Rough figures, taken from calculations and perturbed at random

approximate HSE06 gives a complex of Zn substituting for Si and an extra, interstitial O atom in silicon a binding energy (positive if they attract) (between neutral defects) of 0.73 eV.
approximate r2SCAN predicts that the +1 state of diffusing K interstitials in Sc2O3 in Ia-3 (bixbyite) has a long-range migration barrier (in all three dimensions) of 1.55 eV.
approximate HSE06 predicts that Mn substituting for Ga adjacent to the Ga interstitial in wurtzite GaN in P63mc (remark: Mn_Ga–Ga_i(+1) has rearranged away from the named sites) has a binding energy of the complex formed via Mn_Ga(-1) + Ga_i(+2) → Mn_Ga–Ga_i(+1) of 3.3 eV.
approximate HSE06 predicts that substitutional Lu on the Hf sublattice paired with a Mg atom occupying a Hf site in monoclinic HfO2 (remark: the host may rearrange around Lu_Hf–Mg_Hf(-1)) has a transition level above valence band (-1/-3) of 1.32 eV.